1. DyWO4Cl [C2/m]: ML-r²SCAN electron effective mass m* 1.4 mₑ
2. Ba2NbO3N [Immm]: ML-r²SCAN electron effective mass m* 0.3 mₑ